Machine-learning estimates, not calculations

estimated HSE06 run on alpha-Al2O3 (R-3c), C on Al's site next to Fe on Al's site (remark: shallow levels aren't counted) finished: transition level above valence band (+3/+2) = 0.16 eV
ML-estimated HSE06 run on wurtzite AlN (P63mc), P substituting for Al paired with the Mg_Al substitutional defect at nearest-neighbour distance (remark: shallow levels aren't counted) finished: +1/-1 charge-state transition energy above the VBM = 4.4 eV
ML-estimated HSE06 run on monoclinic ZrO2, Nb_Zr-Zr_i complex (remark: shallow levels aren't counted) finished: energy of the +4/+3 transition above the valence band top = 2.95 eV